At the ML-r2SCAN shifted to the HSE06 gap level, trigonal SrCaNI in P31m, #157 shows an onset of direct absorption at 1 per μm of 3.34 eV.

According to ML-r2SCAN+U shifted to the HSE06 gap, monoclinic Co<sub>3</sub>SnGa<sub>8</sub> intermetallic in Cc, #9 has an onset of direct absorption at 1 per μm of 0.89 eV.

According to ML-r2SCAN shifted to the HSE06 gap, rhombohedral FrNF<sub>6</sub> in R-3m, #166 has an onset of direct absorption at 1 per μm of 5.15 eV.

According to ML-r2SCAN+rVV10 shifted to the HSE06 gap, rhombohedral Mg<sub>2</sub>SeS in R3m, #160 has an onset of direct absorption at 1 per μm of 3.94 eV.